Surrogate-model predictions for materials that may not exist (not calculations)

ML-r2SCAN meta-GGA gives Ta<sub>6</sub>Al<sub>4</sub>Ga<sub>3</sub>N<sub>17</sub> (C2/c) a high-frequency dielectric constant ε<sub>∞</sub> (r2SCAN) of 7.30.
ML-r2SCAN+U and HSE06 predicts that Ca<sub>5</sub>Co<sub>2</sub>Sc<sub>2</sub>O<sub>12</sub> (C2) has an ion-clamped dielectric constant of 4.37.
ML-HSE06 hybrid DFT predicts that RuI4 (Pc) has an ion-clamped dielectric constant of 7.99.
ML-r2SCAN meta-GGA gives Sr<sub>4</sub>BiSbC (I4mm) a high-frequency dielectric constant ε<sub>∞</sub> (r2SCAN) of 8.7.
ML-r2SCANh gives SrTe<sub>3</sub>O<sub>8</sub> (C2/c) an ion-clamped dielectric constant of 3.98.
ML-r2SCAN and r2SCAN+rVV10 predicts that CaLaFeSe<sub>3</sub> (Cmcm) has an ion-clamped dielectric constant of 8.6.
ML-r2SCAN meta-GGA predicts that CsBaAsSe<sub>4</sub> (P2<sub>1</sub>/m) has a high-frequency dielectric constant ε<sub>∞</sub> (r2SCAN) of 4.82.
ML-r2SCAN meta-GGA gives SnTaNbO<sub>6</sub> (P-31c) a high-frequency dielectric constant ε<sub>∞</sub> (r2SCAN) of 5.51.